According to ML-r2SCAN shifted to the HSE06 gap, Nb2O5 in Pmmn has a theoretical maximum power conversion efficiency of a 0.5 μm thick solar cell from direct absorption of 0.0 %.
According to ML-r2SCAN shifted to the HSE06 gap, Tl2Sr(TeO4)2 in R-3m has a lowest photon energy with direct absorption coefficient α<sub>dir</sub> ≥ 10 μm⁻¹ of 4.44 eV.
At the ML-r2SCAN+rVV10 level, tantalum zinc titanium oxide glass (Zn/(Ta+Zn+Ti) = 0.24, Ti/(Ta+Zn+Ti) = 0.15) (remark: a learned potential made the glass) shows an average cation coordination of 5.39.
At the ML-r2SCAN meta-GGA level, GeMn2Pd in P4/mmm shows a r.m.s. Fermi speed of 4.39 ×10⁵ m/s.
At the ML-r2SCAN meta-GGA level, AsKMgO<sub>4</sub> in P6<sub>3</sub>, no. 173 shows a density of states effective mass for electrons of 0.50 m0.
According to ML-r2SCAN meta-GGA, BaY2Ga2Al2 in R-3m has an interband ε<sub>2</sub> at 1 eV of 20.5.
According to ML-r2SCAN meta-GGA, Ca<sub>3</sub>Tl in Fm-3m, no. 225 has an interband ε<sub>2</sub> at 2 eV of 13.6.
At the ML-r2SCAN+rVV10 level, F<sub>3</sub>GeTe<sub>3</sub>Y<sub>8</sub> in R-3m, no. 166 shows a R(650 nm) of 38.5 %.